Output of a DFT surrogate for known or invented materials (not calculations)

| compound | theory | valence band discontinuity ΔEv (positive if higher in MgTe) [eV] |
|---|---|---|
| P63mc MgTe(10-10) on Pnma Cd2GeAs4(001) | ML-r2SCAN+rVV10 with HSE06 band edges | -1.0 |